Surrogate-model predictions

When a film of P63/mmc Na3Sb (10-10) on P63/mmc MoS2 (0001) is calculated with surrogate r2SCAN+rVV10, the work of separation is 0.38 J m⁻².
When a film of P-3m1 La2O3 (01-11) on I4/mmm XeF2 (101) is calculated with surrogate r2SCAN+rVV10, the work of separation is 0.54 J m⁻².